# Surrogate-model predictions for known or invented materials

ML-r2SCAN run on Rh2Sn in contact with c-BN(110) finished: specific interfacial energy = 3.71 J m⁻²
ML-r2SCAN run on RuB2 in contact with 6H-SiC(000-1) finished: specific interfacial energy = 1.84 J m⁻²
ML-r2SCAN run on PtAl2 in contact with InP(100) finished: specific interfacial energy = 0.84 J m⁻²
ML-r2SCAN run on BePd in contact with Ge(100) finished: specific interfacial energy = 0.81 J m⁻²
ML-r2SCAN run on HfGe in contact with CdSe(000-1) finished: specific interfacial energy = -0.11 J m⁻²
ML-r2SCAN run on W in contact with CdS(000-1) finished: specific interfacial energy = 1.38 J m⁻²
ML-r2SCAN run on MoSi2 in contact with O-terminated diamond(111) finished: specific interfacial energy = -4.36 J m⁻²
ML-r2SCAN run on RuAl on Si(001), with segregated Te finished: specific interfacial energy = 0.41 J m⁻²
ML-r2SCAN run on ScNi in contact with Si(110), with segregated Ag finished: specific interfacial energy = -0.22 J m⁻²
ML-r2SCAN run on NiAl in contact with β-Ga2O3(-201) finished: specific interfacial energy = -1.74 J m⁻²
ML-r2SCAN run on TiNi3 in contact with InP(110) finished: specific interfacial energy = 0.85 J m⁻²
ML-r2SCAN run on Nb3Ga2 in contact with GaN(0001) finished: specific interfacial energy = 1.71 J m⁻²
ML-r2SCAN run on Hf3Si2 in contact with 6H-SiC(000-1) finished: specific interfacial energy = 1.84 J m⁻²
ML-r2SCAN run on RhO2 on O-terminated diamond(001) finished: specific interfacial energy = -1.49 J m⁻²
ML-r2SCAN run on Co2Si on AlAs(001) finished: specific interfacial energy = 1.65 J m⁻²
ML-r2SCAN run on TaPd2 in contact with Si(111) finished: specific interfacial energy = -0.21 J m⁻²